Compound	Space group	Case	Functional	Remark	(0/−1) charge transition level above the VBM [eV]
NaCaVO4	Cmcm	Cl_O defect	ML-r2SCAN+rVV10 with HSE06 band edges	further charges may be stable	4.9
Al2O3	R-3c	Mg on Al's site	ML-r2SCAN	further charges may be stable	1.3
enargite Cu3AsS4	-	Cu_i defect	ML-r2SCAN with HSE06 band edges	further charges may be stable	0.7
Tl2SrTe2	C2/m	Zn_Sr defect	ML-r2SCAN+rVV10 with HSE06 band edges	further charges may be stable	1.3
beryllia	P6_3mc	N_O defect	ML-r2SCAN with HSE06 band edges	further charges may be stable	2.9
MgGa2GeO6	C2/c	v_Ga defect	ML-DD-RSH-CAM	further charges may be stable	3.4
ScAlTeO6	P-31c	N_O defect	ML-HSE06	further charges may be stable	2.9
Sr2Ge3O8	C2/m	Al on Ge's site	ML-r2SCAN with HSE06 band edges	further charges may be stable	1.5
GdIn2O4	P6_3cm	Sn_In defect	ML-r2SCAN with HSE06 band edges	further charges may be stable	1.5
Ta2Ir2AlSb	I-42d	Ge on Ta's site	ML-HSE06	further charges may be stable	0.5
terbium orthophosphate	I4_1/amd	Zr_Tb defect	ML-r2SCAN with HSE06 band edges	further charges may be stable; 4f levels left out	7.5
AsRhSe	P213	Bi on Se's site	ML-r2SCAN with HSE06 band edges	further charges may be stable	0.1
InAlN2	Pna2_1	Sn_N defect	ML-HSE06	further charges may be stable	2.4
sodium hexathiohypodiphosphate	P-3m1	v_Na defect	ML-r2SCAN with HSE06 band edges	further charges may be stable	0.8
Cu2MgGeTe4	I-42m	Nb_Mg defect	ML-r2SCAN+rVV10 with HSE06 band edges	further charges may be stable	1.0
La7BiSe4O8	P2	Se_O defect	ML-r2SCAN with HSE06 band edges	further charges may be stable	2.2
HgGa2Si2O8	P-1	C_O defect	ML-r2SCAN with HSE06 band edges	further charges may be stable	3.2
TeO3	R-3c	Nb on Te's site	ML-HSE06	further charges may be stable	1.0
InZn2GaS4	I-42m	In_Zn defect	ML-DD-RSH-CAM	further charges may be stable	2.2
Cs3Y(PO4)2	P2_1	N_O defect	ML-HSE06	further charges may be stable	2.9
MgTe	Pnma	Te vacancy	ML-r2SCAN+rVV10 with HSE06 band edges	further charges may be stable	2.6
BiInSeS2	P2_1/m	v_S defect	ML-r2SCAN+rVV10 with HSE06 band edges	further charges may be stable	1.6
KCuS	Pnma	Br on S's site	ML-r2SCAN+rVV10 with HSE06 band edges	further charges may be stable	2.1
Tm6UO12	R-3	Nb_U defect	ML-r2SCAN with HSE06 band edges	further charges may be stable; 4f levels left out	1.0
CuGaGeS4	I-4	Ge_Ga defect	ML-r2SCAN with HSE06 band edges	further charges may be stable	2.0
Be2TeSe	I-42d	Li_Be defect	ML-HSE06	further charges may be stable	0.3
ZrCuO3	I4/m	v_O defect	ML-r2SCAN with HSE06 band edges	further charges may be stable	2.5
magnesium pyrovanadate	P2_1/c	Li_Mg defect	ML-DD-RSH-CAM	further charges may be stable	2.1
Cd2Si2As3P	C2	v_Cd defect	ML-r2SCAN with HSE06 band edges	further charges may be stable	0.1
indium monotelluride	R3m	v_Te defect	ML-DD-RSH-CAM	further charges may be stable	0.7
potassium hexafluorostannate(IV)	P-3m1	Sb_Sn defect	ML-r2SCAN with HSE06 band edges	further charges may be stable	6.0
CdBeSe2	Pna2_1	Ni_Cd defect	ML-HSE06	further charges may be stable	1.8